Ti5VAu2 (C2/m); ML-r2SCAN meta-GGA; plasma frequency 2.17 eV
interface between crystalline W3VC4 and amorphous HfO2; ML-r2SCAN meta-GGA (remark: a learned potential made the glass); work of adhesion Wad for rigid separation 1.54 J m-2
orthorhombic NaIO2F2 (#63); ML-r2SCAN meta-GGA; electron effective mass m* 1.74 mₑ
Pm-3m ScAl3(111) on Fm-3m SrS(100); ML-r²SCAN+rVV10 (remark: this method failed a lab check); work of separation 0.66 J m-2
tantalum-zirconium-aluminum-phosphorus glass (40 at.% Ta, 32 at.% Zr, 2 at.% Al and 26 at.% P); ML-r2SCAN meta-GGA (remark: a learned potential made the glass; the modulus is about 15% above a fully relaxed glass's); Young's modulus 154 GPa
tetragonal RuBa3H6O (#127), interstitial gallium atom; an ML model of the study of a defect (r²SCAN, against HSE06's band edges, with one trapped carrier's self-interaction removed) (remark: further charges may be stable); E_form (mid-gap Fermi level, growth conditions favoring the defect) 2.89 eV
cubic AlGaScY (#216), neutral gallium vacancy, Ga-rich; ML-r2SCAN meta-GGA; defect formation enthalpy ΔHf 1.17 eV
monoclinic CdSO3 (cadmium sulfite) (#14); ML-HSE06 hybrid DFT; ion-clamped dielectric constant 3.06
Ba0.5Sr0.5Zr0.25Hf0.75O3/La0.5Y0.5ScO3 on Ba0.5Pb0.5SnO3(001); an ML model of a dielectric-dependent hybrid + spin-orbit coupling (remark: this method failed a lab check); valence band offset Ev(first layer) − Ev(second layer) -0.50 eV
AgCuScF6 (C2/c); ML-r2SCAN meta-GGA; incompressibility 44.8 GPa
orthorhombic Nb2CaO4 (#57), sulfur on the oxygen site, in the growth that favours it most; ML-r²SCAN with HSE06 band edges (remark: further charges may be stable); defect formation energy at mid-gap 1.04 eV
monoclinic SnHgAg2Te2Se2 (#5); ML-HSEsol; E_form -0.23 eV per atom
ErPt2 contact to 3C-SiC(100); ML-r2SCAN meta-GGA; interfacial energy σ 1.12 J m-2
hexagonal Ga3Pa (#194), (10-10) face; ML-r2SCAN meta-GGA; WF 4.00 eV
amorphous Ti0.6Ta0.4O1.89N0.21/SiGe gate stack; ML-r²SCAN with hybrid band edges (remark: a learned potential made the glass; this method failed a lab check); conduction band offset (insulator relative to the semiconductor) 0.50 eV
amorphous Al57Ga30Si13 oxide; ML-r²SCAN+rVV10 (remark: a learned potential made the glass); E_form -2.79 eV per atom
hexagonal Mg2Sn (magnesium stannide) (#189); ML-r2SCAN meta-GGA; E_form -0.15 eV per atom
orthorhombic ordered HgTe0.5Se0.5 (#29); ML-r2SCAN meta-GGA; modulus of rigidity 12.7 GPa
Cd (P63/mmc), dilute Ru solute; ML-r2SCAN meta-GGA; heat of solution with respect to the pure elemental solute 1.59 eV
KRb2Mg12Sb9 (Cc); ML-r²SCAN+rVV10; E_form -0.57 eV per atom
monoclinic Au2RhCa8 (#12); ML-r2SCAN meta-GGA; modulus of rigidity 11.9 GPa
C12H17Cl2GeO4 (P-1); ML-r²SCAN+rVV10; predicted Eg 3.01 eV
amorphous HfxSi1−xO2 (x = 0.9)/4H-SiC gate stack; ML-r²SCAN with hybrid band edges (remark: a learned potential made the glass; this method failed a lab check); conduction band offset (insulator relative to the semiconductor) 1.08 eV
monoclinic AlSr2GeP (#11), tin on the phosphorus site, in the growth that favours it most; ML-r²SCAN+rVV10 with HSE06 band edges (remark: further charges may be stable); defect formation energy at mid-gap 1.32 eV
AlxGa1−xP (x = 0.5)–In0.1875Al0.375Ga0.4375P heterointerface, coherently strained to (001)-oriented GaAs; ML-HSE06 + spin-orbit coupling (remark: this method failed a lab check); valence band offset Ev(first layer) − Ev(second layer) -0.01 eV
amorphous Tm2Zr2O7/single-layer WSe2 gate stack; ML-r²SCAN with hybrid band edges (remark: a learned potential made the glass; this method failed a lab check; 4f levels left out); conduction band offset (insulator relative to the semiconductor) 1.99 eV
Mg(0001) on AlF3(11−20); ML-r²SCAN+rVV10 (remark: this method failed a lab check); work of separation 0.37 J m-2
tetragonal ZnMgRb2F6 (#123); ML-r2SCAN meta-GGA; incompressibility 77 GPa
P-3m1 Co2AlSi2(01-11) on P42/mnm TiO2(100); ML-r²SCAN+rVV10 with HSE06 band edges (remark: this method failed a lab check); Schottky barrier to the conduction band 0.45 eV
Sc3RuC4 contact to 4H-SiC(000-1); ML-r2SCAN meta-GGA; interfacial energy σ 1.53 J m-2
monolayer InSe on Zn(0001); ML-r²SCAN+rVV10; work of adhesion W_adh for rigid separation 0.35 J m-2
cubic SrO (strontium oxide) (#225), interstitial hydrogen atom, in the growth that favours it most; ML-r²SCAN with HSE06 band edges (remark: further charges may be stable); defect formation energy at mid-gap 1.16 eV